To the reader: each result here is what a machine-learned model estimates the named functional would give, not a calculation or measurement. Some random noise has been added.

Note that the ML-HSE06 overall binding energy for a complex of one vacancy and one Se and three Te on adjoining lattice sites in germanium (remark: all defects neutral) is about 8.9 eV.
ML-HSE06 pair binding energy (neutral charge states, negative if unbound) for a defect pair in SiGe (F-43m) with one B atom in an interstitial position next to a single C atom replacing Si: 2.6 eV.
This section concerns W substituting for Si directly beside an extra Pd atom between lattice sites in silicon, whose defect-pair binding energy (all species neutral, positive for attraction) in ML-HSE06 is about 2.64 eV.
Modelling one Pt atom in place of a host Si atom as a nearest neighbour of one S atom in an interstitial position in SiGe with ML-HSE06, one finds that the neutral complex binding energy is 0.4 eV.
Applied to Ge (Fd-3m) containing one B atom in an interstitial position attached to a monovacancy with three In substituted in its first shell, ML-HSE06 gives the incremental binding energy (separate cluster and interstitial minus the combined complex, all neutral) as about 3.50 eV.
For the binding energy (energy released when two neutral defects form a neutral pair) for Be on the Ge sublattice and B on the Ge sublattice side by side in SiGe, ordered as zinc blende (the real alloy is random), the ML-HSE06 value is 0.3 eV.
The ML-HSE06 sequential binding energy (energy with which the preformed neutral cluster holds one further neutral interstitial) for the vacancy-centred Si3V cluster in germanium after capturing the F_i defect is 2.0 eV.
When Ru substituting for Ge and an interstitial Li atom side by side in SiGe (F-43m) is treated with ML-HSE06, the neutral complex binding energy is 1.60 eV.
